Note: every value here is a machine-learned estimate of the named method's result; none was calculated or measured. Some random noise has been added.

Modelling Ba occupying one Si site with one C atom in an interstitial position as its nearest neighbour in SiGe with ML-estimated HSE06, one finds that the neutral-pair binding energy (positive when the pair is more stable than its separate neutral parts) is 1.63 eV.
For Pd occupying one Ge site immediately neighbouring Sr occupying one Si site in SiGe, ordered as zinc blende (the real alloy is random), the ML-estimated HSE06 defect-pair binding energy (all species neutral, positive for attraction) is 2.09 eV.
In the case of N substituting for Ge directly beside Au at a site normally held by Si in SiGe, the defect binding energy (pair and separate parts all uncharged, positive means bound) from ML-estimated HSE06 is about 1.9 eV.
When a defect pair in SiGe, ordered as zinc blende (the real alloy is random) with Fe at an interstitial site next to the B interstitial is treated with ML-estimated HSE06, the neutral complex binding energy is 2.2 eV.
At the ML-estimated HSE06 level, the pair binding energy (neutral charge states, negative if unbound) for a substitutional Re atom paired with substitutional Ti on the Ge site at nearest-neighbour distance in germanium is 1.16 eV.
The pair binding energy (neutral charge states, negative if unbound) for Ge (Fd-3m) with interstitial Ru sitting right next to an interstitial Au atom, according to ML-estimated HSE06, is about 1.4 eV.
When an interstitial Al atom and Sr on the Si sublattice on neighbouring sites in Si (Fd-3m) is treated with ML-estimated HSE06, the association energy (energy released on pairing, with all species neutral) is 3.1 eV.
When a monovacancy with three Zn and one C substituted in its first shell in germanium (remark: all defects neutral) is treated with ML-estimated HSE06, the total binding energy is 2.6 eV.
With ML-estimated HSE06, the defect-pair binding energy for Fe occupying one Ge site directly beside an interstitial O atom in SiGe, ordered as zinc blende (the real alloy is random) (remark: all defects neutral) is 0.4 eV.
If ML-estimated HSE06 is used for Cu substituting for Ge immediately neighbouring the W_Si substitutional defect in SiGe (F-43m), the resulting neutral-pair binding energy is about 0.9 eV.
Result for a substitutional Mn atom with substitutional Ti on the Ge site as its nearest neighbour in germanium (remark: all defects neutral), ML-estimated HSE06 level, pair binding energy: 1.55 eV.
At the ML-estimated HSE06 level, the binding energy for the nearest-neighbour configuration of Pd on a host lattice site and Zn substituting for Si in silicon (remark: all defects neutral) is 1.31 eV.
The ML-estimated HSE06 data give the pairwise binding energy for the nearest-neighbour pair of Pd at an interstitial site and Au occupying one Si site in silicon (remark: all defects neutral) as about 1.4 eV.
The ML-estimated HSE06 number for the binding energy (energy released when two neutral defects form a neutral pair) of silicon with one Pt atom in place of a host Si atom sitting right next to Pt on the Si sublattice is -0.01 eV.
For reference, the ML-estimated HSE06 interstitial-to-cluster binding energy for the defect in Si (Fd-3m) made by adding an interstitial Ni atom to the Sn4V complex (remark: all defects neutral) is 1.26 eV.
In ML-estimated HSE06, the trap binding energy (last interstitial only, all species neutral, positive if trapped) associated with the complex formed when interstitial Cr joins a dopant-vacancy complex of composition N2V in silicon is 1.97 eV.
Question: For the C_i defect with substitutional Ba on the Ge site as its nearest neighbour in Ge (Fd-3m), what is the defect-pair binding energy (all species neutral, positive for attraction) in ML-estimated HSE06? Answer: about 1.4 eV.
Density functional theory with ML-estimated HSE06 puts the neutral-interstitial binding energy for germanium containing one Ni atom in an interstitial position attached to the AsV complex at 3.2 eV.
